Values estimated by a neural network for possibly hypothetical materials (not simulated directly):

## Pm-3m PdCu3(100) on P-3m1 Pr2O3(0001)
ML-r2SCAN+rVV10 results
remark: this method failed a lab check
work of separation: 1.26 J/m²

## cubic TaN(100) grown on Sr₃V₂O₈(0001)
ML-r2SCAN+rVV10 results
remark: this method failed a lab check
work of separation: 0.89 J/m²

## Co₂B(101) grown on Bi₂O₂Te(112)
ML-r2SCAN+rVV10 results
remark: this method failed a lab check
work of separation: 1.94 J/m²

## cubic TaN(100) grown on MgNb₂O₆(010)
ML-r2SCAN+rVV10 results
remark: this method failed a lab check
work of separation: 1.86 J/m²

## I4/mmm Hf3Te2(001) on P63/mmc MoSe2(0001)
ML-r2SCAN+rVV10 results
remark: this method failed a lab check
work of separation: 0.33 J/m²

## Aea2 Si2CN4(100) on Fm-3m Co2FeAl(110), fit 2
ML-r2SCAN+rVV10 results
remark: this method failed a lab check
work of separation: 1.89 J/m²

## SrTiO₃(110) grown on YNiBi(110)
ML-r2SCAN+rVV10 results
remark: this method failed a lab check
work of separation: 1.54 J/m²

## Cu₂ZnSnSe₄(100) grown on NdSe₂(100)
ML-r2SCAN+rVV10 results
remark: this method failed a lab check
work of separation: 0.63 J/m²